At the ML-r²SCAN+rVV10 level, KBa3La6PrTe14 (Pm) (remark: without LO-TO splitting) shows a top optical phonon of 159 cm-1.

According to ML-r²SCAN+U, BaMnNpO5 (C2/c) (remark: without LO-TO splitting) has a top optical phonon of 710 cm-1.

At the ML-DFT (r2SCAN) level, Mn3Al2Si4 (Cmcm) (remark: without LO-TO splitting) shows a top optical phonon of 511 cm-1.

At the ML-PBEsol+U level, Sm2MoO6 (samarium oxymolybdate) (C2/c) (remark: without LO-TO splitting) shows a top optical phonon of 871 cm-1.

According to ML-DFT (r2SCAN), Ca3La2Si4 (P21/c) (remark: without LO-TO splitting) has a top optical phonon of 348 cm-1.

According to ML-DFT (r2SCAN), FePb2Sb (C2/m) (remark: without LO-TO splitting) has a top optical phonon of 228 cm-1.

According to ML-r²SCAN+U+rVV10, MnHg2Pb6I6F12 (P-31m) (remark: without LO-TO splitting) has a top optical phonon of 374 cm-1.

At the ML-DFT (r2SCAN) level, Sr3Y2HgP5 (R-3) (remark: without LO-TO splitting) shows a top optical phonon of 306 cm-1.

According to ML-r²SCAN+rVV10, Ca2Lu2Ag2GeTe7 (R3m) (remark: without LO-TO splitting) has a top optical phonon of 196 cm-1.

According to ML-DFT (r2SCAN), MgNi2Pt2Au (Pnma) (remark: without LO-TO splitting) has a top optical phonon of 273 cm-1.

At the ML-DFT (r2SCAN) level, MgCl2 (magnesium dichloride) (I4_1/amd) (remark: without LO-TO splitting) shows a top optical phonon of 339 cm-1.

At the ML-DFT (r2SCAN) level, 6H-perovskite Ba3TmRu2O9 (remark: without LO-TO splitting) shows a top optical phonon of 798 cm-1.

At the ML-r²SCAN+rVV10 level, PbICl (lead chloroiodide) (Pnma) (remark: without LO-TO splitting) shows a top optical phonon of 189 cm-1.

According to ML-DFT (r2SCAN), Sr3Mn2PbW2O12 (P-1) (remark: without LO-TO splitting) has a top optical phonon of 817 cm-1.

At the ML-DFT (r2SCAN) level, La(N3)2 (Fddd) (remark: without LO-TO splitting) shows a top optical phonon of 2146 cm-1.

At the ML-r²SCAN+U level, Pr2O2Se (praseodymium oxyselenide) (P-3m1) (remark: without LO-TO splitting) shows a top optical phonon of 411 cm-1.

At the ML-hybrid DFT (HSE06) level, Zr15MoO32 (P1) (remark: without LO-TO splitting) shows a top optical phonon of 779 cm-1.

At the ML-r²SCAN+U level, Ti2NiMnO6 (P2_1/c) (remark: without LO-TO splitting) shows a top optical phonon of 712 cm-1.

At the ML-DFT (r2SCAN) level, MnBr2 (manganese dibromide) (P2_12_12_1) (remark: without LO-TO splitting) shows a top optical phonon of 218 cm-1.

According to ML-DFT (r2SCAN), Fe3Ni4La4 (I-42m) (remark: without LO-TO splitting) has a top optical phonon of 242 cm-1.

At the ML-r²SCAN+rVV10 level, Rb2TiCl6 (rubidium hexachlorotitanate(IV)) (Fm-3m) (remark: without LO-TO splitting) shows a top optical phonon of 345 cm-1.

At the ML-r²SCAN+rVV10 level, Rb5TlNiP2Se10 (C2) (remark: without LO-TO splitting) shows a top optical phonon of 458 cm-1.

At the ML-DFT (r2SCAN) level, IrP3 (iridium triphosphide) (I2_13) (remark: without LO-TO splitting) shows a top optical phonon of 515 cm-1.

According to ML-DFT (r2SCAN), TbY3O8 (P222_1) (remark: without LO-TO splitting) has a top optical phonon of 897 cm-1.